an ML model of a learned potential gives a-S0.57Se0.24Si0.16Ga0.03 a mass density of 2.4 g/cm^3.

an ML model of a learned potential gives amorphous Si51Ta28Al21 oxide a mass density of 3.7 g/cm^3.

an ML model of a learned potential predicts that a-Se0.51In0.49 has a mass density of 4.7 g/cm^3.

an ML model of a learned potential gives a-Te0.79Ge0.21 a mass density of 5.4 g/cm^3.

an ML model of a learned potential gives amorphous As45Sb5Te50 a mass density of 5.4 g/cm^3.

an ML model of a learned potential gives a-Si0.38Mg0.33Ta0.2Ti0.09O1.77 a mass density of 3.9 g/cm^3.

an ML model of a learned potential predicts that a-Se0.46Ge0.33Sb0.16As0.05 has a mass density of 4.9 g/cm^3.

an ML model of a learned potential predicts that amorphous silicon strontium yttrium oxynitride (Sr/(Si+Sr+Y) = 0.28, Y/(Si+Sr+Y) = 0.07, N/(N+O) = 0.26) has a mass density of 3.4 g/cm^3.

an ML model of a learned potential predicts that a-Sr0.43Sc0.31Y0.26O1.29 has a mass density of 4.3 g/cm^3.

an ML model of a learned potential predicts that amorphous Al53Si47 oxynitride with 28% N has a mass density of 2.8 g/cm^3.

an ML model of a learned potential predicts that amorphous aluminum silicon strontium oxynitride (Si/(Al+Si+Sr) = 0.31, Sr/(Al+Si+Sr) = 0.2, N/(N+O) = 0.18) has a mass density of 3.2 g/cm^3.

an ML model of a learned potential predicts that amorphous Al87Y13 oxide has a mass density of 3.3 g/cm^3.

an ML model of a learned potential gives amorphous silicon tantalum oxynitride (Ta/(Si+Ta) = 0.25, N/(N+O) = 0.37) a mass density of 4.1 g/cm^3.

an ML model of a learned potential gives amorphous yttrium aluminum silicon oxynitride (Al/(Y+Al+Si) = 0.32, Si/(Y+Al+Si) = 0.17, N/(N+O) = 0.2) a mass density of 4.2 g/cm^3.

an ML model of a learned potential predicts that amorphous Ge37Ga7Se56 has a mass density of 4.6 g/cm^3.

an ML model of a learned potential predicts that a-S0.77Te0.23 has a mass density of 3.1 g/cm^3.

an ML model of a learned potential predicts that a-Te0.57Ge0.2As0.13Se0.1 has a mass density of 5.1 g/cm^3.

an ML model of a learned potential gives a-Si0.55Al0.39Ta0.06O1.83 a mass density of 2.7 g/cm^3.

an ML model of a learned potential predicts that amorphous Sb72Sr28 oxide has a mass density of 4.5 g/cm^3.

an ML model of a learned potential gives amorphous Al53In47 oxynitride with 18% N a mass density of 4.1 g/cm^3.

an ML model of a learned potential gives amorphous germanium aluminum yttrium titanium oxynitride (Al/(Ge+Al+Y+Ti) = 0.33, Y/(Ge+Al+Y+Ti) = 0.06, Ti/(Ge+Al+Y+Ti) = 0.04, N/(N+O) = 0.28) a mass density of 3.8 g/cm^3.

an ML model of a learned potential predicts that amorphous Si46Sc30Al24 oxide has a mass density of 2.8 g/cm^3.

an ML model of a learned potential gives a-Se0.34Sb0.26Ga0.17Te0.12Si0.11 a mass density of 4.9 g/cm^3.

an ML model of a learned potential gives amorphous silicon tantalum magnesium oxynitride (Ta/(Si+Ta+Mg) = 0.19, Mg/(Si+Ta+Mg) = 0.15, N/(N+O) = 0.09) a mass density of 3.5 g/cm^3.